| Formula | Symmetry | Case | Functional | Remark | Result |
|---|---|---|---|---|---|
| interface between zinc(0001) and baddeleyite-structured hafnium oxide (001) | - | - | ML-r2SCAN+rVV10 | this method failed a lab check | contact angle 81 degrees |
| Ba2PCl(0001) [R-3m] on a lithium phosphide (10-10) [P6_3/mmc] substrate, coincidence cell 2 | - | - | ML-r2SCAN+rVV10 | - | shortest distance across 2.28 Å |
| RhAu5 | C2/m | - | ML-r2SCAN | - | least unscreened plasma energy over polarisations 4.39 eV |
| Y3ScO6 | Cmc2_1 | - | ML-r2SCAN + SOC | - | conduction spin splitting coefficient α 0.0598 eV Å |
| BAsO4 | P321 | - | ML-r2SCAN | - | hole mass (in the ab plane) 10.0 m_e |
| Ni7BiP | Pmmm | - | ML-r2SCAN | - | magnetisation 0.050 T |
| CsNd2CuSe4 | Cmcm | neutral Se vacancy | ML-r2SCAN+rVV10 | 4f moments left out | change of the net moment by a vacancy 0.002 μB |
| BePd4PtP | P4/mmm | - | ML-r2SCAN | - | predicted band gap with spin-orbit coupling 0.00 eV |
| Nd2Al3Ge | Pmm2 | - | ML-r2SCAN | - | Debye temperature 382 K |
| calcium iodide | Pbca | - | ML-r2SCAN+rVV10 shifted to the HSE06 gap | - | refractive index at 589 nm (along c) 2.02 |
| LaAgSnSe3 | P2_1/m | - | ML-r2SCAN+rVV10 shifted to the HSE06 gap | - | birefringence at 589 nm 0.31 |
| Sr2VO4 | Pnma | - | ML-r2SCAN+U | - | volume 15.8 Å³ per atom |
| ScHfPt4Ge2 | Amm2 | - | ML-r2SCAN | - | elastic constant (C12) 156 GPa |
| Zr3S4 | P6_3/m | - | ML-r2SCAN | - | widest phonon gap 37 cm-1 |
| Y2Er4S9 | P-3c1 | - | ML-r2SCAN+rVV10 | 4f levels left out | predicted gap slope with log volume 1.35 eV |
| RbBaRu3RhAs4 | Pmm2 | - | ML-r2SCAN | - | cohesive energy 4.55 eV/atom |
| LaScRh2Ge2 | P-3m1 | - | ML-r2SCAN | - | permittivity at 633 nm (ε2) 13.9 |
| Ta3MnNb2P3C2 | P6_3/mmc | - | ML-r2SCAN | - | least unscreened plasma energy over polarisations 2.30 eV |
| Sb2CBr2 | R-3m | - | ML-r2SCAN + SOC | - | valence spin splitting 0.00 meV |
| Ni2FeO3F | Pna21 | - | ML-r2SCAN+U and HSE06 | - | total infrared intensity 4154 km/mol |
| a-GeSeS (atomic ratio Ge:Se:S = 28:28:44) | - | - | ML-r2SCAN+rVV10 | a learned potential made the glass | mean bond length 2.278 Å |
| KPb2Br5 | I4/mcm | - | ML-r2SCAN + SOC | - | conduction spin splitting 0.0 meV |
| RhInSn | I4/mmm | - | ML-r2SCAN | probably metallic, and in good metals electrons carry most of the heat | minimum lattice thermal conductivity 0.649 W/(m K) |
| Ca4Ir3 | I-43m | - | ML-r2SCAN | - | reflectance (dip in reflectance) 41.6 % |